Learned estimates of DFT results for materials that may not exist (not simulated directly)

amorphous Ge0.54Zn0.46O1.54; ML-r2SCAN+rVV10 (remark: a learned potential made the glass); Young's modulus: 75 GPa